Surrogate-model predictions for real and hypothetical materials

We ran ML-hybrid DFT (HSE06) on amorphous As0.25Se0.28S0.47 (remark: a learned potential made the glass) and found that its predicted band gap Eg excluding band-tail states is 2.52 eV.
When amorphous SiMgScYOxNy (Si:Mg:Sc:Y = 80:9:7:4, O:N = 65:35) is calculated with ML-DFT (r2SCAN) (remark: a learned potential made the glass), the predicted band gap including tail states is 3.28 eV.
We ran ML-DFT (r2SCAN) on amorphous Al0.83Si0.17O1.585 (remark: a learned potential made the glass) and found that its predicted band gap including tail states is 4.26 eV.
We ran ML-DFT (r2SCAN) on amorphous Si68Al30La2 oxynitride with 26% N (remark: a learned potential made the glass) and found that its predicted band gap including tail states is 3.58 eV.